Estimates, from a fitted model

# ML-estimated band gap [electronvolts]
Er3AlS6 = 3.0
Se2SCl = 2.2
ScAg(WO4)2 = 3.3
B(AgSe)3 = 1.8
Mg0.837Cd0.093Zn2.022Ga0.048O3 = 3.7
NaAl2AgSe4 (#122) = 2.8
Cd0.95Hg0.05TeSb0.01 = 1.3
Ge0.9Sn0.1S (Pnma) = 1.5
KZrAgSe3 = 1.2
Al2NiSe2S2 = 1.4
CsAg2SeS6 = 2.3
K2BaSnSe4 = 2.5
B0.96Al0.04N = 5.9
Cs0.8K0.2GaS2 = 3.7
Al0.88Ga1.12O3 = 6.0
Si0.96Sn0.04O2 = 7.5
CrKSiO4 = 3.3
Ca3.2Eu0.8GdB3O10 (#8) = 3.7
EuGa2O4 = 2.7
K2Y2Ti3O10 = 3.4
In0.122Sb0.9As0.1Ga0.878 = 0.59
MgB12(H5O12)2 = 6.2
Sn0.06Te0.08Pb0.92Se0.94 = 0.17
AgCrO1.5S0.5 = 1.7